Estimates, from a fitted model

For each compound: ML-estimated bulk modulus [GPa]; ML-estimated Young's modulus [gigapascals]
Fe$_{0.15}$Co$_{0.85}$F$_2$ | 104 92
Eu9S4Bi9 | 36.6 48.7
Eu1 La2 Na6 S4 Se3 | 39.8 54
As1 F1 Sr1 Zn1 | 62 83
Fe$_{0.46}$N$_{0.46}$O | 65 79
Ba6Ta2O11 | 93 103
Hf1 S3 Tl2 | 31.4 42.3
O3 Sn1 Te1 | 49.7 72
Cr1 Nb2 Te4 | 62 91
O1 Pt6 | 267 171
Ba1 H9 Mn1 | 27.2 47.2
BaEuAlNiO5 | 134 172
B50N1.2C0.8 | 191 386
In$_{0.84}$Zr$_{0.16}$F$_{3.1}$ | 35.6 59
La1 O14 P5 | 54 70
Ge4 N7 Sr1 Yb1 | 148 215
In4SiC4 | 104 139
Ba$_{0.4}$Sr$_{0.6}$BrF | 45.8 53
Ni7 Pt1 | 199 222
Co3SiF10 | 60 80
Hf$_{0.8648}$Zr$_{0.0552}$Se | 121 165
Fe4 Pt1 Sb12 | 102 151
Sn1 Zn2 | 57 66
BaFeS | 53 67
Zr$_{0.75}$Mo$_{0.25}$N$_{0.86}$ (Fm-3m, No. 225) | 240 352
O1 Re3 | 352 392
Mo1 P2 Se6 | 26.3 36.4
Be12 Zr1 | 125 301
La2 Rh9 Sn3 Y3 | 123 130
Ta$_{0.4}$V$_{0.6}$Si | 194 293
F1 Mg2 | 58 77
Zn0.45Mn0.55Se | 54 51